Machine-learning estimates, not calculations

Within surrogate HSE06, Zr replacing a Hf atom next to the O vacancy in HfZrO4 in Pc (an ordered alloy) is found to have a binding energy of the neutral pair of 0.09 eV.
Bi on C moving with a neighbouring V_C [-1] in SiC (4H) was studied in ML-r2SCAN, where its migration energy equals 4.99 eV.
Within ML-estimated HSE06, a complex of carbon substituting for oxygen and germanium replacing a gallium atom in β-Ga2O3 is found to have a binding energy for all-neutral constituents of 1.39 eV.
The Sn_Hf-H_i complex in monoclinic HfO2 in P21/c was studied in ML-predicted HSE06, where its charge-neutral pair binding energy equals 1.13 eV.
Within ML-r2SCAN, B on the W site paired with a W vacancy in bcc W is found to have a migration energy of 1.79 eV.
Ta replacing a Si atom beside Se replacing a N atom in beta-Si3N4 in P63/m was studied in surrogate HSE06 (remark: shallow levels aren't counted), where its location of ε(+2/+1) above the valence band edge equals 2.71 eV.
Within ML-HSE06, a complex of an extra H atom between lattice sites and the Si_Ti substitutional defect at nearest-neighbour separation in rutile (TiO2) is found to have a charge-conserving binding energy for Si_Ti(0) + H_i(0) → Si_Ti–H_i(0) of 0.16 eV.
Within ML-estimated HSE06, the P-on-Zr substitution paired with an extra Be atom between lattice sites at nearest-neighbour distance in monoclinic ZrO2 in P21/c is found to have a binding energy at E_F = the conduction band's bottom of 2.06 eV.
Within ML-r2SCAN, Te_O bound to a nearest-neighbour O vacancy in charge state +2 in LiTaO3 in R3c (rhombohedral) is found to have a diffusion barrier of 2.87 eV.
The W-on-Ga substitution and one Ga atom in place of a host P atom side by side in zinc-blende GaP was studied in ML-predicted HSE06 (remark: shallow levels aren't counted), where its ε(0/-1) above the valence band maximum equals 1.38 eV.
Within ML-estimated HSE06, an iron atom occupying an aluminum site next to substitutional zinc on the aluminum sublattice in sapphire (Al2O3) is found to have a binding energy (positive if they attract) (Fe_Al(+1) + Zn_Al(-1) → Fe_Al–Zn_Al(0)) of 0.69 eV.
Within estimated HSE06, substitutional Sn on the Zn site paired with the Li interstitial at nearest-neighbour distance in wurtzite ZnO in P63mc is found to have a pair binding energy (Sn_Zn(+2) + Li_i(+1) → Sn_Zn–Li_i(+3)) of -0.95 eV.
The Lu_Ga-Be_i pair in wurtzite GaN was studied in estimated HSE06, where its neutral-state association energy equals 0.36 eV.
Within estimated HSE06, a complex of one F atom in an interstitial position and an interstitial Cr atom at nearest-neighbour separation in quartz-type GeO2 is found to have a binding energy (positive if they attract) (between neutral defects) of 3.68 eV.
Hf on Si's site next to S on O's site in quartz (SiO2) in P3221 was studied in ML-HSE06 (remark: shallow levels aren't counted), where its distance of the +2/+1 level below the conduction band equals 6.55 eV.
Within estimated HSE06, Br on C's site next to interstitial C in C in Fd-3m is found to have a E_B (neutral) of 5.37 eV.
Within ML-predicted HSE06, substitutional nitrogen on the silicon sublattice paired with phosphorus on the silicon site in SiGe, ordered as zinc blende (the real alloy is random) (remark: shallow levels aren't counted) is found to have a transition level for +1/0 relative to the VBM of 0.35 eV.
The Ga_B-Cu_i pair in hexagonal BN was studied in surrogate HSE06 (remark: shallow levels aren't counted), where its ε(0/-1) referenced to the valence band edge equals 3.97 eV.
A complex of S at a N site and Zn replacing a Si atom in Si2N2O in Cmc21 was studied in ML-predicted HSE06 (remark: shallow levels aren't counted), where its thermodynamic -1/-3 level above the valence band equals 6.33 eV.
Within ML-HSE06, one Ge atom in place of a host Ga atom directly beside Mg at a site normally held by In in crystalline InGaZnO4, with Ga and Zn ordered in rows (remark: shallow levels aren't counted) is found to have a +1/0 level relative to the VBM of 0.16 eV.
A silicon atom occupying a lanthanum site next to a manganese atom at an interstitial site in rhombohedral LaAlO3 was studied in ML-estimated HSE06 (remark: shallow levels aren't counted), where its transition level above valence band (0/-1) equals 4.5 eV.
Within ML-estimated HSE06, a nearest-neighbor pair of a N_i interstitial and substitutional Si on the Ge sublattice in diamond-cubic Ge in Fd-3m (remark: shallow levels aren't counted) is found to have a transition level below conduction band (+1/0) of 0.47 eV.
Substitutional Ag neighboring the vanadium interstitial in diamond cubic silicon was studied in ML-predicted HSE06, where its complex binding energy for EF = Ev + Eg/2 (positive = bound) equals 1.63 eV.
Within ML-predicted HSE06, a Br_As substitution next to zirconium substituting for gallium in zinc-blende GaAs (remark: shallow levels aren't counted) is found to have a E(+3/+1) − E_VBM of 0.6 eV.